compound; symmetry; functional; least unscreened plasma energy over polarisations [eV]
Ni2ScY; P4/mmm; ML-DFT (r2SCAN); 5.62
Ba2In7SnZn; Imm2; ML-DFT (r2SCAN); 2.32
Cr2In4Pd3PtY; P2/m; ML-DFT (r2SCAN); 2.55
Ca3CoPd8; R3m; ML-DFT (r2SCAN); 2.87